Surrogate-model predictions

We ran estimated HSE06 on K on Zr's site next to interstitial Cu in monoclinic ZrO2 (P21/c) and found that its binding energy (energy cost of separating the pair) for K_Zr¹⁻ + Cu_i²⁺ -> (K_Zr–Cu_i)¹⁺ is 0.67 eV. We ran estimated HSE06 on substitutional sulfur on the silicon site complexed with substitutional antimony on the carbon site in 4H-silicon carbide (P63mc) and found that its binding energy (energy cost of separating the pair) for S_Si¹⁺ + Sb_C¹⁺ -> (S_Si–Sb_C)²⁺ is 0.17 eV.